Rough figures, taken from calculations and perturbed at random.

Next is 1L-BN/1L-Mo0.5W0.5S2 (remark: this method failed a lab check: barrier for holes), where approximate r²SCAN+rVV10 with HSE06 band edges puts the ΔEv (Mo0.5W0.5S2 relative to BN) at about 0.39 eV.
System: Sn in place of Al, Ga or In at the interface of In0.5Al0.5P on In0.5Ga0.5P(001) (1.55×10¹⁴ per cm²); functional: approximate DFT-HSE06; energy of segregation to the interface from within In0.5Ga0.5P: about 0.1 eV.
In this work, the ΔEc (Al0.3125Ga0.6875As relative to Al0.9375Ga0.0625As) for AlGaAs (Al fraction 0.9375)/AlGaAs (Al fraction 0.3125), strained to GaAs (001) at the approximate HSE06 + SOC level is -0.36 eV.
When B substituting for Si in plane 3 (site 1, 4 Si neighbors) at the a-Hf0.50Si0.50/Si interface, sample 3 is treated with approximate r²SCAN (VASP, relaxed, spin orbit: False), the change in electron Schottky barrier height is about 0.35 eV.
For vacancy-mediated selenium diffusion on the sulfur sublattice in cubic SZn (F-43m, zinc-blende, q = 0) (remark: The r2SCAN search in 64 sites also met a path whose top is at only about 2.9 eV; The lowest form's or the saddle's largest moves, in the smaller cell and then in HSE06, add up to over 0.8 Å, so HSE06's value is less sure), the approximate DFT-HSE06 highest transition-state energy among solute hops is about 2.96 eV.
Here the E(−/2−) - E_VBM for gallium incorporated on the tin sublattice next to gallium incorporated on the tin sublattice in rutile O2Sn (P4_2/mnm) is given by approximate DFT-HSE06 as about 1.11 eV.
The migration energy (Em) for three-dimensional transport for vacancy-mediated boron diffusion on the gallium sublattice in cubic GaSb (F-43m, zinc-blende, q = -3), according to approximate DFT-r2SCAN, is about 2.7 eV.
Q: What is the approximate DFT-r2SCAN unrelaxed Wad for a-ZrO2 with a crystalline TiWC2 metal gate (remark: a learned potential made the glass)? A: 1.40 J/m².
The approximate DFT-r2SCAN result for the Eb (Ba_Hf[2−] + V_O[+] ⇌ (Ba_Hf-V_O)[−], positive if bound) of an oxygen vacancy next to barium incorporated on the hafnium sublattice in monoclinic HfO2 is 2.22 eV.
For O as an interstitial at the interface of Ge on Si(001) (0.84×10¹⁴ per cm²) (remark: a nearly equal site gives another shift), the approximate DFT-r2SCAN energy of segregation from the germanium interior to the interface is about -1.72 eV.
At the approximate r²SCAN+rVV10 with HSE06 band edges level, the electron barrier height for Pnnm CuSe2(101) on Pnnm RuAs2(101) (remark: this method failed a lab check: a barrier's change between two metals on one substrate) is 0.17 eV.
Note that the approximate r²SCAN with HSE06 band edges hole barrier height for the TiSi/Si (110) contact, with segregated Te (remark: this method failed its lab check) is about 1.19 eV.
[approximate r²SCAN (VASP, relaxed, spin orbit: False)] The change in electron Schottky barrier height for In substituting for Si in plane 3 (site 1, 4 Si neighbors) at the a-Ti0.50Si0.50/Si interface, sample 3 is 0.32 eV.
With approximate DFT-HSE06, the metastable E_CBM - E(2−/3−) for yttrium incorporated on the zirconium sublattice next to strontium incorporated on the hafnium sublattice in monoclinic ordered Hf0.5Zr0.5O2 (Pc, compositionally ordered alloy) is about 4.00 eV.
